# Estimates from a network trained on simulations for known or invented materials

ML-r2SCAN+rVV10 run on C5H8N4O (space group No. 14) finished: single-crystal elastic constant C33 = 31 GPa
ML-DFT-r2SCAN run on ZnAl (space group P4/mmm) finished: single-crystal elastic constant C33 = 128 GPa
ML-DFT-r2SCAN run on TiIrGe2 (space group No. 65) finished: single-crystal elastic constant C33 = 289 GPa
ML-DFT-r2SCAN run on ScSbO4 (space group No. 14) finished: single-crystal elastic constant C33 = 396 GPa
ML-r2SCAN+U run on CeU3As2O14 (space group No. 14) finished: single-crystal elastic constant C33 = 113 GPa
ML-DFT-r2SCAN run on BaPt3Zn2 (space group No. 99) finished: single-crystal elastic constant C33 = 155 GPa
ML-DFT-r2SCAN run on ZrTiPdZn (space group P4mm) finished: single-crystal elastic constant C33 = 170 GPa
ML-DFT-r2SCAN run on NaSi (space group No. 15) finished: single-crystal elastic constant C33 = 43 GPa
ML-r2SCAN+rVV10 run on ordered AlAs0.8P0.2 (space group No. 5) finished: single-crystal elastic constant C33 = 139 GPa
ML-DFT-r2SCAN run on TaTi3Au8 (space group No. 8) finished: single-crystal elastic constant C33 = 247 GPa
ML-r2SCAN+U run on SrHf4O8 (space group No. 12) finished: single-crystal elastic constant C33 = 110 GPa
ML-DFT-r2SCAN run on Y6As3P2Te (space group No. 12) finished: single-crystal elastic constant C33 = 147 GPa
ML-DFT-r2SCAN run on Cu3In2Sn3 (space group No. 71) finished: single-crystal elastic constant C33 = 103 GPa
ML-DFT-r2SCAN run on Nb6Mo (space group No. 139) finished: single-crystal elastic constant C33 = 266 GPa
ML-DFT-r2SCAN run on Zr3Co2AuRh3 (space group No. 189) finished: single-crystal elastic constant C33 = 249 GPa
ML-DFT-r2SCAN run on Zr6Mn3Al2Rh15 (space group No. 65) finished: single-crystal elastic constant C33 = 281 GPa
ML-DFT-r2SCAN run on La9W3N2 (space group No. 164) finished: single-crystal elastic constant C33 = 88 GPa
ML-r2SCAN+rVV10 run on CoMn7I12 (space group No. 148) finished: single-crystal elastic constant C33 = 39 GPa
ML-DFT-r2SCAN run on Zr3Ti3Al6Co2Ag2Te2 (space group Cm) finished: single-crystal elastic constant C33 = 184 GPa
ML-r2SCAN+rVV10 run on La4PdSe2S (space group No. 10) finished: single-crystal elastic constant C33 = 104 GPa
ML-DFT-r2SCAN run on BaTi(PO4)2 (space group C2/c) finished: single-crystal elastic constant C33 = 120 GPa
ML-DFT-r2SCAN run on ScCoAg3Bi3 (space group No. 22) finished: single-crystal elastic constant C33 = 89 GPa
ML-r2SCAN+rVV10 run on Ga2Ge2TeSe (space group No. 160) finished: single-crystal elastic constant C33 = 38 GPa
ML-DFT-r2SCAN run on Ta2SiMo (space group No. 123) finished: single-crystal elastic constant C33 = 392 GPa